Estimated by a model fitted to DFT

estimated HSE06 gives O on Al's site next to a vacancy of Al in alpha-Al2O3 (remark: shallow levels aren't counted) a (+2/+1) level measured from the valence band maximum of 0.73 eV.
ML-estimated HSE06 gives C on the O sublattice and an interstitial Cl atom on neighbouring sites in monoclinic ZrO2 a binding energy evaluated at the conduction band's bottom of -0.01 eV.